YbRe2 [P63/mmc] by ML-PBEsol → resistivity ρ at 300 K 39.7 μΩ·cm
ScAg2O [I41/amd] by ML-r²SCAN → resistivity ρ at 300 K 16.4 μΩ·cm
cubic AgAuGe$_2$ [Fm$\bar{3}$m] by ML-r²SCAN → resistivity ρ at 300 K 20.0 μΩ·cm
monoclinic Rh$_5$Ge$_2$ [C2/c] by ML-r²SCAN → resistivity ρ at 300 K 90 μΩ·cm
tetragonal NiRh$_2$Ir$_9$ [P4/mmm] by ML-r²SCAN → resistivity ρ at 300 K 15.2 μΩ·cm
Ni2ZrIn [Fm-3m] by ML-r²SCAN → resistivity ρ at 300 K 48 μΩ·cm
tetragonal MnAlGa$_5$ [P4/mmm] by ML-r²SCAN → resistivity ρ at 300 K 24.4 μΩ·cm
cubic CaMn$_9$AgBiSb$_6$ [F$\bar{4}$3m] by ML-r²SCAN → resistivity ρ at 300 K 100 μΩ·cm